Provenance: each value below was estimated by a machine-learned model emulating the named method, and none was calculated or measured. Some random noise has been added.

The ML-estimated r²SCAN bulk-to-interface transfer energy (dopant energy at the best interface site minus that in the semiconductor) for an interstitial Sc atom in the interfacial region of Bi/Si(111) (remark: an idealized interface) is -1.60 eV.
This section concerns the Ta interstitial at the buried interface of Ir2Si-covered Ge(110) (remark: an idealized interface), whose segregation energy (dopant energy at the best interface site minus that inside the semiconductor) in ML-estimated r²SCAN is -4.00 eV.
The segregation energy (minimum dopant energy over interface sites minus its energy within the semiconductor) that ML-estimated r²SCAN assigns to the As_Si substitutional defect at the buried interface of PdGa5 (relaxed from COD 1522867)-covered Si(110) (remark: an idealized interface) is -1.05 eV.
ML-estimated r²SCAN predicts the solute segregation energy (energy with the dopant at its preferred interface site less that with it in the semiconductor) for the N_Si substitutional defect at the junction of PdSi and Si(110) (remark: an idealized interface) to be -2.11 eV.
The ML-estimated r²SCAN prediction for the dopant segregation energy (best interface site relative to the semiconductor interior, negative if the interface is preferred) of Ge substituting for Si at the buried interface of Er (hcp)-covered Si(110) (remark: an idealized interface) is -0.2 eV.
The value we adopt for the ML-estimated r²SCAN energy of segregation (dopant at the optimal interface site minus dopant in the semiconductor) of the Al-on-Si substitution at the plane of contact between NiGe and Si(100) (remark: an idealized interface) is about -1.1 eV.
Applied to a single B interstitial at the plane of contact between a-Si0.6Ca0.4O1.16N0.29 and SiGe(100) (remark: an idealized interface; a learned potential made the glass), ML-estimated r²SCAN gives the minimum segregation energy (interface minus semiconductor interior, at the most favourable site) as -1.2 eV.
Property: segregation energy per dopant atom; system: an interface between a-Ga2O3 and Si(100) containing the Ru_i defect (remark: an idealized interface; a learned potential made the glass); ML-estimated r²SCAN value: about 0.0 eV.
For the best-site segregation energy of S on the Si sublattice at the boundary between Si(100) and a film of CuTe (remark: an idealized interface), ML-estimated r²SCAN yields about -1.4 eV.
ML-estimated r²SCAN | one Pd atom in an interstitial position sitting between the a-SiO2 film and the Ge(100) surface (remark: an idealized interface; a learned potential made the glass) | interfacial segregation energy (energy at the preferred interface site, taking the semiconductor interior as zero) | -0.33 eV
The ML-estimated r²SCAN value of the interface segregation energy (referenced to the dopant inside the semiconductor, negative if the best interface site attracts it) for the W interstitial placed at the RuZn3-on-Si(100) interface (remark: an idealized interface) is -2.8 eV.
The segregation energy per dopant atom that ML-estimated r²SCAN assigns to Zn occupying one Si site placed at the Sr-on-Si(111) interface (remark: an idealized interface) is -1.77 eV.
ML-estimated r²SCAN predicts the interfacial segregation energy (energy at the preferred interface site, taking the semiconductor interior as zero) for one Be atom in place of a host Si atom located at the Si(100)/Ti3Au boundary (remark: an idealized interface) to be about -1.7 eV.
The ML-estimated r²SCAN number for the dopant segregation energy (best interface site relative to the semiconductor interior, negative if the interface is preferred) of an interstitial Ag atom at the plane of contact between MgGa2 and Si(111) (remark: an idealized interface) is -2.5 eV.
For Sb at a site normally held by Si at the boundary between Si(100) and a film of Nb3Pt (remark: an idealized interface), the bulk-to-interface transfer energy (dopant energy at the best interface site minus that in the semiconductor) expected from ML-estimated r²SCAN is about -1.2 eV.
Entry for a single vanadium interstitial at the buried interface of a-Al2Ti2O7-covered Si(100) (remark: an idealized interface; a learned potential made the glass): ML-estimated r²SCAN interface segregation energy = about -0.54 eV.
Question: For an interface between Gd3Si5 and Si(110) containing an extra Cr atom between lattice sites (remark: an idealized interface), what is the bulk-to-interface transfer energy (dopant energy at the best interface site minus that in the semiconductor) in ML-estimated r²SCAN? Answer: -3.4 eV.
